Values estimated by a neural network for real and hypothetical materials:

BiAl0.5Sc0.5O3/Ba0.5Pb0.5TiO3 on LaAl0.75Ga0.25O3(001) by an ML model of a dielectric-dependent hybrid with spin–orbit coupling (remark: this method failed a lab check) → electron barrier from the first layer into the second -0.9 eV
junction between LaScxIn1−xO3 (x = 0.25) and Ba0.5Ca0.5Hf0.25Sn0.75O3, coherently strained to (001)-oriented KTaO3 by an ML model of a dielectric-dependent hybrid with spin–orbit coupling (remark: this method failed a lab check) → electron barrier from the first layer into the second -1.2 eV
junction between KNbO3 and KxNa1−xSbO3 (x = 0.5), coherently strained to (001)-oriented GdScO3 by an ML model of a dielectric-dependent hybrid with spin–orbit coupling (remark: this method failed a lab check) → electron barrier from the first layer into the second -1.3 eV
junction between KNbO3 and SrSnxTi1−xO3 (x = 0.25), coherently strained to (001)-oriented SrTiO3 by an ML model of a dielectric-dependent hybrid with spin–orbit coupling (remark: this method failed a lab check) → electron barrier from the first layer into the second 0.8 eV
junction between β-(InxGa1−x)2O3 (x = 0.125) and β-AlInxGa1−xO3 (x = 0.5), coherently strained to (010)-oriented β-Al0.25Ga1.75O3 by an ML model of a dielectric-dependent hybrid with spin–orbit coupling (remark: this method failed a lab check) → electron barrier from the first layer into the second 0.3 eV
junction between La0.5Y0.5Al0.5Sc0.5O3 and CaSnO3, coherently strained to (001)-oriented KNbO3 by an ML model of a dielectric-dependent hybrid with spin–orbit coupling (remark: this method failed a lab check) → electron barrier from the first layer into the second -2.4 eV
β-Al1.5In0.25Ga0.25O3/β-Al0.75Ga1.25O3 on β-Al0.5Ga1.5O3(001) by an ML model of a dielectric-dependent hybrid with spin–orbit coupling (remark: this method failed a lab check) → electron barrier from the first layer into the second -0.2 eV
NaNbO3/BaHf0.25Ti0.75O3 on KNbO3(001) by an ML model of a dielectric-dependent hybrid with spin–orbit coupling (remark: this method failed a lab check) → electron barrier from the first layer into the second 0.2 eV